# Predictions of a model fitted to DFT for real and hypothetical materials

When the lanthanum copper gallium germanide La2Cu4GaGe3 [P-4m2] is calculated with ML-r²SCAN, the Drude plasma energy ħΩ_p is 4.62 eV. We ran ML-r²SCAN on the calcium nickel titanium phosphide Ca2NiTiP2 [P-6m2] and found that its Drude plasma energy ħΩ_p is 2.01 eV. When Pt2Fe [I4/mcm] is calculated with ML-r²SCAN, the Drude plasma energy ħΩ_p is 5.44 eV. We ran ML-r²SCAN on CrSn intermetallic [P6/mmm] and found that its Drude plasma energy ħΩ_p is 2.76 eV. When Cu2MnGa [P4/mmm] is calculated with ML-r²SCAN, the Drude plasma energy ħΩ_p is 5.77 eV. We ran ML-r²SCAN on Ca6Pt2Fe [Immm] and found that its Drude plasma energy ħΩ_p is 1.91 eV. When Ce3Ni2Sn7 [Cmmm] is calculated with ML-r²SCAN, the Drude plasma energy ħΩ_p is 2.53 eV. We ran ML-r²SCAN on Zr5Rh intermetallic [Cmmm] and found that its Drude plasma energy ħΩ_p is 3.74 eV. When Ta2Ti4SiSb13Te4 [C2/m] is calculated with ML-r2SCAN+rVV10, the Drude plasma energy ħΩ_p is 1.84 eV. We ran ML-r²SCAN on Hf3V8W [Pnnm] and found that its Drude plasma energy ħΩ_p is 2.22 eV. When Dy6PSe3S2 [C2/m] is calculated with ML-r2SCAN+rVV10, the Drude plasma energy ħΩ_p is 4.03 eV. We ran ML-r²SCAN on Pd2In [C2221] and found that its Drude plasma energy ħΩ_p is 4.90 eV. We ran ML-r²SCAN on ScGe2Si3 [I4/mmm] and found that its Drude plasma energy ħΩ_p is 4.99 eV. We ran ML-r²SCAN on Sc3PdPt2 [P-3m1] and found that its Drude plasma energy ħΩ_p is 5.86 eV. When Zr3ORu4 [R-3m] is calculated with ML-r²SCAN, the Drude plasma energy ħΩ_p is 3.74 eV. When Co2CuGa intermetallic [P4/mmm] is calculated with ML-r²SCAN, the Drude plasma energy ħΩ_p is 4.84 eV.